Pnnm CaCl2(100) on R-3m Sb2Te3(0001) by ML-r2SCAN+rVV10 with HSE06 band edges -> VBO (CaCl2 relative to Sb2Te3) -4.11 eV
amorphous B73H10N10C7 at 1.741 g/cm³ by ML-r2SCAN+rVV10 (remark: a learned potential made the glass) -> modulus of elasticity in tension 157 GPa
CsRbV12B4C12 [P-31m, trigonal] by ML-DFT-PBEsol -> incompressibility 118 GPa
Ag2ZnGeS4 [I-4], S vacancy by ML-r2SCAN with HSE06 band edges (remark: further charges may be stable) -> (0/-) defect level above the top of the valence band 1.83 eV